Machine-learning estimates, not calculations

NbN(100) (Fm3̄m) on GeTe(111) (Fm3̄m) by surrogate r2SCAN+rVV10 (remark: this method failed a lab check: work of separation) → work of separation 0.97 J/m²
P4/mbm Mo3B2(110) on Pnma NiGe(101) by surrogate r2SCAN+rVV10 → work of separation 4.04 J/m²
Nb₃Au(111) (Pm3̄n) on PtCoO₂(0001) (R3̄m) by surrogate r2SCAN+rVV10 → work of separation 6.31 J/m²
Hf₂Si(101) (I4/mcm) on Co(110) (Fm3̄m) by surrogate r2SCAN+rVV10 → work of separation 4.06 J/m²